formula & symmetry & theory & R_min at the reflectivity dip [%] \\
\hline
lanthanum scandium iridium arsenide La2ScIr4As3 & P-4m2 & ML-DFT (r2SCAN) & 41.8 \\